ML-r²SCAN+U predicts that Pb2MnO4 in Immm, No. 71 has an E_f of -1.50 eV per atom.

ML-r²SCAN with HSE06's shift predicts that glassy Sb–S (31 at.% Sb and 69 at.% S) (remark: a learned potential made the glass; this method failed a lab check) has a predicted Tauc bandgap Eg of 1.77 eV.

an ML model of a dielectric-dependent hybrid+SOC predicts that β-Al0.5In0.25Ga1.25O3/β-Al0.75Ga1.25O3 on β-Al0.25Ga1.75O3(001) (remark: this method failed a lab check) has a conduction band discontinuity ΔEc (positive if higher in β-Al0.75Ga1.25O3) of 0.47 eV.

ML-DFT (r2SCAN) gives a neutral O vacancy in RaBiPtO6 in P312 (O-rich) a formation energy of 1.07 eV.

ML-r²SCAN with hybrid band edges gives an a-Ga0.6Y0.4O1.5/Si stack (remark: a learned potential made the glass; this method failed a lab check) a conduction band discontinuity (Ga0.6Y0.4O1.5 relative to Si) of 0.45 eV.

ML-DFT (r2SCAN) predicts that the (150) surface plane of GaAg6Ge2Pd3Pt6 in Pmmm, No. 47 has a surface energy of 1.27 J/m².

ML-DFT (r2SCAN) predicts that amorphous As62La38 oxide (remark: a learned potential made the glass) has a predicted bandgap with tail states of 3.71 eV.

ML-PBEsol+SOC predicts that Au6ZnBi in P4/mmm, No. 123 has a ρ(300 K) of 27.5 μΩ-cm.